Rough figures, taken from calculations and perturbed at random

* zinc-blende GaAs, nearest-neighbor pair of a V_As vacancy and N at an As site: approximate HSE06 (remark: N_As–v_As can rearrange into a lower defect; v_As can rearrange into a lower defect) binding energy when E_F lies at mid-gap 0.15 eV